# Learned estimates of DFT results for materials that may not exist (not first-principles results)

Calculations on tetragonal RbGaAl2As2Se2 [I-4m2] with ML-HSE06+D3 yield an estimated energy band gap of 2.16 eV.

With ML-r²SCAN+rVV10 with HSE06 band edges, we obtain for the cubic BaS(100)/orthorhombic Ba3GeO(010) interface a valence band discontinuity ΔE_v (positive if higher in BaS) of -2.80 eV.

Calculations on tetragonal C12H16Br4CuN2 [I41/amd] with ML-r²SCAN+rVV10 yield an estimated energy band gap of 1.07 eV.

With ML-r2SCAN, we obtain for O/Sr site exchange in monoclinic Sr3Ta4O12F2 [P21] (charge: 0) a swap energy ΔE_swap for two nearby atoms of 7.67 eV.

Calculations on a neutral S vacancy in Sc2In3Al3S12 [P312] (S-rich) with ML-r2SCAN yield a formation energy of 2.24 eV.

With ML-r2SCAN, we obtain for orthorhombic KEuPO4 [Cmcm] a m_h* of 28.9 m_e.

Calculations on a Ni(001) coating on LaScO3(100) (orthorhombic perovskite structure) with ML-r²SCAN+rVV10 with HSE06 band edges yield an n-type SBH of 2.27 eV.

With ML-r²SCAN+rVV10, we obtain for a V(110) coating on SnO2(110) (rutile structure) (remark: this method failed a lab check) an interface separation energy of 3.94 J/m².

With ML-r2SCAN, we obtain for cubic P2CrIn(110) surface [Fm-3m] a surface energy σ of 0.54 J/m².

With ML-r2SCAN, we obtain for amorphous Ge25Sb29Se46 (remark: a learned potential made the glass) a low-frequency dielectric constant of 24.0.

Calculations on Mg_Y in orthorhombic yttrium silver selenide (YAgSe2) [P212121] (growth conditions giving the lowest defect formation energy) with ML-r²SCAN with HSE06 band edges (remark: further charges may be stable) yield an energy of defect formation with the Fermi level at the gap centre of -0.07 eV.

With ML-r²SCAN+rVV10 with HSE06 band edges, we obtain for a Cu3Au(111) coating on Sc2Si2O7(111) (thortveitite structure) an n-type SBH of 2.34 eV.